Properties predicted by machine learning for known or invented materials (not first-principles results):

## Cr3GaAs [P-6m2]
ML-r²SCAN results
plasmonic quality −ε1/ε2 at 633 nm: 0.02

## Ti3CoP2 [P4/mmm]
ML-r²SCAN results
plasmonic quality −ε1/ε2 at 633 nm: 0.03

## Ca3Ag2FAl6 [R-3m]
ML-r²SCAN results
plasmonic quality −ε1/ε2 at 633 nm: 0.45

## Zr3Co8Cu [R-3m]
ML-r²SCAN results
plasmonic quality −ε1/ε2 at 633 nm: 0.17

## Ag5Sb3 [Cmmm]
ML-r²SCAN results
plasmonic quality −ε1/ε2 at 633 nm: 0.62

## Ta5Cu4Pt [P4/mmm]
ML-r²SCAN results
plasmonic quality −ε1/ε2 at 633 nm: 0.37

## Ba4Ni [Cmce]
ML-r2SCAN+rVV10 results
plasmonic quality −ε1/ε2 at 633 nm: 0.39

## Sr3NiIn3Ge2 [P-62m]
ML-r²SCAN results
plasmonic quality −ε1/ε2 at 633 nm: 0.12

## Ca5In4 [C2/m]
ML-r²SCAN results
plasmonic quality −ε1/ε2 at 633 nm: 0.48

## Ag4Au4P [I4/mmm]
ML-r²SCAN results
plasmonic quality −ε1/ε2 at 633 nm: 0.70

## FeAgPd [I4mm]
ML-r²SCAN results
plasmonic quality −ε1/ε2 at 633 nm: 0.58

## IrInSn [R-3]
ML-r²SCAN results
plasmonic quality −ε1/ε2 at 633 nm: 0.15